Machine-learning estimates, not calculations

Calculations on interstitial Ru (Ru_{i}) diffusion in polar orthorhombic hafnium oxide (q=+2) with estimated r2SCAN meta-GGA yield a migration barrier of 3.2 eV. Calculations on interstitial Li next to interstitial O in 4H-SiC (space group P63mc) with ML-predicted HSE06 hybrid DFT yield a binding energy (Fermi level at the valence band maximum, positive means attraction) of 0.69 eV. With surrogate r2SCAN meta-GGA, we obtain for interstitial Ar (Ar_{i}) diffusion in tetragonal zirconia (q=0) a migration barrier of 1.2 eV. With ML-estimated HSE06 hybrid DFT, we obtain for a defect pair of Mg on the Ga site and an interstitial Mn atom (Mg_{Ga}–Mn_{i}) in gallium antimonide (GaSb) (remark: shallow levels aren't counted) an ε(0/-) − Ev of 0.74 eV. Calculations on a defect pair of an interstitial Co atom and an interstitial Fe atom (Co_{i}–Fe_{i}) in gallium nitride (GaN) with estimated HSE06 hybrid DFT yield a binding energy (neutral defects, positive means attraction) of 0.41 eV. Calculations on a defect pair of La on the Ga site and an interstitial Na atom (La_{Ga}–Na_{i}) in gallium arsenide (GaAs) with ML-predicted HSE06 hybrid DFT yield a binding energy (La_{Ga} (q = 0) + Na_{i} (q = +1) ⇌ (La_{Ga}-Na_{i}) (q = +1), positive means attraction) of 0.15 eV. Calculations on a defect pair of Ge on the Al site and P on the Al site (Ge_{Al}–P_{Al}) in alpha-alumina (space group R-3c, rhombohedral) with ML-predicted HSE06 hybrid DFT yield a binding energy (Ge_{Al} (q = +1) + P_{Al} (q = +2) ⇌ (Ge_{Al}-P_{Al}) (q = +3), positive means attraction) of -0.79 eV. Calculations on a defect pair of K on the Zr site and an interstitial Be atom (K_{Zr}–Be_{i}) in monoclinic HZO (HfZrO4) (space group Pc, monoclinic) (an ordered alloy) with surrogate HSE06 hybrid DFT (remark: shallow levels aren't counted) yield an ε(-/3-) − Ev of 4.85 eV. With ML-estimated HSE06 hybrid DFT, we obtain for a defect pair of Ag on the Ge site and Ca on the Ge site (Ag_{Ge}–Ca_{Ge}) in argutite (germanium dioxide) a binding energy (Ag_{Ge} (q = 0) + Ca_{Ge} (q = -1) ⇌ (Ag_{Ge}-Ca_{Ge}) (q = -1), positive means attraction) of 1.27 eV. Calculations on a defect pair of Li on the Zn site and Re on the Zn site (Li_{Zn}–Re_{Zn}) in zinc oxide (ZnO) with ML-estimated HSE06 hybrid DFT yield a binding energy (Li_{Zn} (q = -1) + Re_{Zn} (q = +3) ⇌ (Li_{Zn}-Re_{Zn}) (q = +2), positive means attraction) of 1.43 eV. With ML-estimated HSE06 hybrid DFT, we obtain for a defect pair of As on the O site and an interstitial Li atom (As_{O}–Li_{i}) in α-quartz silica a binding energy (Fermi level at the valence band maximum, positive means attraction) of -1.24 eV. With estimated r2SCAN meta-GGA, we obtain for interstitial Mn (Mn_{i}) diffusion in silicon (Si) (q=+2) a migration barrier of 0.84 eV. Calculations on a defect pair of B on the Sn site and a Sn-on-O antisite defect (B_{Sn}–Sn_{O}) in rutile tin dioxide (space group P4_2/mnm, tetragonal) with ML-predicted HSE06 hybrid DFT yield a binding energy (neutral defects, positive means attraction) of 4.02 eV. With ML-predicted HSE06 hybrid DFT, we obtain for a defect pair of Lu on the B site and S on the N site (Lu_{B}–S_{N}) in h-boron nitride a binding energy (Lu_{B} (q = -1) + S_{N} (q = 0) ⇌ (Lu_{B}-S_{N}) (q = -1), positive means attraction) of 2.18 eV. With ML-estimated HSE06 hybrid DFT, we obtain for a defect pair of Mn on the Al site and the N vacancy (Mn_{Al}–V_{N}) in aluminum nitride (AlN) (remark: shallow levels aren't counted) an ε(+/0) − Ev of 1.74 eV. Calculations on a defect pair of Bi on a lattice site and S on a lattice site (Bi_{C}–S_{C}) in cubic diamond (carbon) with ML-predicted HSE06 hybrid DFT yield a binding energy (Bi_{C} (q = -1) + S_{C} (q = 0) ⇌ (Bi_{C}-S_{C}) (q = -1), positive means attraction) of 2.45 eV.